Neural-network predictions for real and hypothetical materials

BiLuSe₂ (011̄8) surface (R3̄m); ML-r²SCAN; surface energy 0.3 J/m²
NbNS (201) surface (P2₁3); ML-r²SCAN; surface energy 1.0 J/m²